Machine-learning estimates, not calculations

bixbyite Sc2O3 (Ia-3), interstitial copper (Cu_i) diffusion, +1 charge state by ML-DFT-r2SCAN -> migration barrier 0.83 eV
monoclinic Ga2O3, Ge_Ga–K_i by ML-estimated DFT-HSE06 -> pair binding energy (energy cost of separating the pair) for Ge_Ga^+ + K_i^+ + 2 e⁻ ⇌ (Ge_Ga-K_i)^0 -0.17 eV
zinc-blende GaAs, Te_As–K_i by ML-DFT-HSE06 -> pair binding energy (energy cost of separating the pair) for Te_As^+ + K_i^+ ⇌ (Te_As-K_i)^2+ -0.33 eV
garnet Al5Y3O12 (Ia-3d), interstitial bromine (Br_i) diffusion, -1 charge state by ML-DFT-r2SCAN -> migration barrier 0.97 eV